ML-r2SCAN gives the (013) surface of MgZnGa2 [Pnma] a surface energy σ of 0.70 J/m^2. ML-r2SCAN gives a (101)-oriented surface of vanadium lead oxide V2Pb3O11 [P-4m2] a surface energy σ of 0.54 J/m^2. ML-r2SCAN gives a (102)-oriented surface of copper gallium aluminum selenide Cu2GaAlSe4 [I-4] a surface energy σ of 0.48 J/m^2. ML-r2SCAN predicts that a (103)-oriented surface of palladium zinc antimonide Pd6Zn5Sb [Immm] has a surface energy σ of 1.13 J/m^2. ML-r2SCAN predicts that a (10-17)-oriented surface of Ti3ON [R-3] has a surface energy σ of 2.12 J/m^2. ML-r2SCAN predicts that a (150)-oriented surface of Rh3Ni2 intermetallic [Cmcm] has a surface energy σ of 2.24 J/m^2. ML-r2SCAN predicts that a (0001)-oriented surface of Pd12Ni6Ga intermetallic [R-3] has a surface energy σ of 1.50 J/m^2. ML-r2SCAN+rVV10 predicts that a (10-11)-oriented surface of Si3Te2Se [P-3m1] has a surface energy σ of 0.33 J/m^2. ML-r2SCAN predicts that a (11-2)-oriented surface of iron palladium antimonide FePdSb4 [P21/c] has a surface energy σ of 0.77 J/m^2. ML-r2SCAN gives a (102)-oriented surface of nickel aluminum oxide NiAl2O4 [I41/amd] a surface energy σ of 1.73 J/m^2. ML-r2SCAN gives a (10-10)-oriented surface of Zr5Ti intermetallic [P-62m] a surface energy σ of 1.85 J/m^2. ML-r2SCAN predicts that the (010) surface of SnGeO4 [Pbcn] has a surface energy σ of 1.45 J/m^2. ML-r2SCAN+rVV10 gives a (02-21)-oriented surface of S2N2O [R3] a surface energy σ of 0.15 J/m^2. ML-r2SCAN predicts that a (041)-oriented surface of zirconium copper silicide Zr2CuSi4 [Cmcm] has a surface energy σ of 1.79 J/m^2. ML-r2SCAN gives a (10-12)-oriented surface of CaSb2O6 [P-31m] a surface energy σ of 1.09 J/m^2. ML-r2SCAN gives a (010)-oriented surface of potassium uranium oxide K3U4O12 [C2/m] a surface energy σ of 0.76 J/m^2. ML-r2SCAN gives the (10-14) surface of Zr2Ru17 [R-3m] a surface energy σ of 2.66 J/m^2. ML-r2SCAN predicts that a (010)-oriented surface of P3MgN [Cmcm] has a surface energy σ of 0.58 J/m^2. ML-r2SCAN+rVV10 gives a (100)-oriented surface of copper magnesium telluride CuMgTe4 [P2/m] a surface energy σ of 0.32 J/m^2. ML-r2SCAN predicts that the (001) surface of Sr2ZnSbP [Cmc21] has a surface energy σ of 0.66 J/m^2. ML-r2SCAN+rVV10 gives a (110)-oriented surface of Hf2Mn intermetallic [I4/mcm] a surface energy σ of 2.21 J/m^2. ML-r2SCAN predicts that a (10-1)-oriented surface of SrZn2GaAl intermetallic [P2] has a surface energy σ of 0.96 J/m^2. ML-r2SCAN gives the (110) surface of La2Mn3Zn7NiPd [P-42m] a surface energy σ of 1.24 J/m^2. ML-r2SCAN gives a (010)-oriented surface of scandium nickel germanide Sc2NiGe2 [Pnma] a surface energy σ of 1.52 J/m^2.